# Estimates from a network trained on simulations for materials that may not exist (not simulated directly)

With ML-r²SCAN+rVV10, we obtain for a-Nb$_{0.2}$Te$_{0.46}$S$_{0.34}$ (remark: a learned potential made the glass) a ρ of 4.8 g/cm^3.
With ML-r2SCAN, we obtain for Co$_{0.62}$Mo$_{0.14}$Ge$_{0.09}$B$_{0.15}$ amorphous alloy (remark: a learned potential made the glass) a ρ of 8.8 g/cm^3.
With ML-r²SCAN+rVV10, we obtain for a-Hf$_{0.43}$Al$_{0.29}$Y$_{0.28}$O$_{1.71}$ (remark: a learned potential made the glass) a ρ of 6.8 g/cm^3.
With ML-r²SCAN+rVV10, we obtain for a-Sn$_{0.77}$Ga$_{0.15}$Zr$_{0.08}$O$_{1.93}$ (remark: a learned potential made the glass) a ρ of 6.3 g/cm^3.
Calculations on a-Al$_{0.3}$Si$_{0.27}$Hf$_{0.23}$La$_{0.2}$O$_{1.75}$ with ML-r²SCAN+rVV10 (remark: a learned potential made the glass) yield a ρ of 5.2 g/cm^3.
With ML-r²SCAN+rVV10, we obtain for amorphous silicon niobium oxynitride (Nb/(Si+Nb) = 0.4, N/(N+O) = 0.14) (remark: a learned potential made the glass) a ρ of 3.3 g/cm^3.
Calculations on a-Si$_{0.56}$Nb$_{0.23}$La$_{0.13}$Sr$_{0.08}$O$_{1.97}$ with ML-r²SCAN+rVV10 (remark: a learned potential made the glass) yield a ρ of 3.6 g/cm^3.
Calculations on amorphous Ga82B12Ge6 oxide with ML-r²SCAN+rVV10 (remark: a learned potential made the glass) yield a ρ of 4.9 g/cm^3.
With ML-r2SCAN, we obtain for amorphous W83Al17 (remark: a learned potential made the glass) a ρ of 16.1 g/cm^3.
With ML-r²SCAN+rVV10, we obtain for a-Ga$_{0.1}$Ge$_{0.52}$S$_{0.38}$ (remark: a learned potential made the glass) a ρ of 4.1 g/cm^3.
With ML-r²SCAN+rVV10, we obtain for a-Hf$_{0.54}$Sc$_{0.31}$La$_{0.15}$O$_{1.77}$ (remark: a learned potential made the glass) a ρ of 7.4 g/cm^3.
Calculations on amorphous Zr89Hf11 oxide with ML-r²SCAN+rVV10 (remark: a learned potential made the glass) yield a ρ of 6.0 g/cm^3.
Calculations on a-Ti$_{0.48}$Hf$_{0.33}$Zr$_{0.19}$O$_{2}$ with ML-r²SCAN+rVV10 (remark: a learned potential made the glass) yield a ρ of 6.2 g/cm^3.
With ML-r²SCAN+rVV10, we obtain for a-In$_{0.43}$Si$_{0.4}$Ti$_{0.17}$O$_{1.78}$ (remark: a learned potential made the glass) a ρ of 4.5 g/cm^3.
Calculations on amorphous Al45La32K12Si11 oxide with ML-r²SCAN+rVV10 (remark: a learned potential made the glass) yield a ρ of 4.2 g/cm^3.
Calculations on amorphous Y93Al3Hf4 oxide with ML-r²SCAN+rVV10 (remark: a learned potential made the glass) yield a ρ of 5.3 g/cm^3.
Calculations on a-Sn$_{0.78}$P$_{0.18}$Zn$_{0.04}$O$_{2.05}$ with ML-r²SCAN+rVV10 (remark: a learned potential made the glass) yield a ρ of 5.7 g/cm^3.
Calculations on amorphous Hf76N17Pb7 oxide with ML-r²SCAN+rVV10 (remark: a learned potential made the glass) yield a ρ of 8.6 g/cm^3.
With ML-r²SCAN+rVV10, we obtain for a-Y$_{0.56}$Si$_{0.23}$Hf$_{0.21}$O$_{1.72}$ (remark: a learned potential made the glass) a ρ of 5.6 g/cm^3.
With ML-r2SCAN, we obtain for Al$_{0.52}$Ta$_{0.25}$B$_{0.23}$ amorphous alloy (remark: a learned potential made the glass) a ρ of 7.3 g/cm^3.
Calculations on a-In$_{0.72}$Zn$_{0.22}$Ga$_{0.06}$O$_{x}$ with ML-r²SCAN+rVV10 (remark: a learned potential made the glass) yield a ρ of 6.6 g/cm^3.
Calculations on amorphous hafnium strontium yttrium oxynitride (Sr/(Hf+Sr+Y) = 0.29, Y/(Hf+Sr+Y) = 0.11, N/(N+O) = 0.07) with ML-r²SCAN+rVV10 (remark: a learned potential made the glass) yield a ρ of 7.4 g/cm^3.
With ML-r2SCAN, we obtain for amorphous Zr52B29W19 (remark: a learned potential made the glass) a ρ of 8.4 g/cm^3.
Calculations on a-Zr$_{0.58}$P$_{0.42}$O$_{2.21}$ with ML-r²SCAN+rVV10 (remark: a learned potential made the glass) yield a ρ of 4.0 g/cm^3.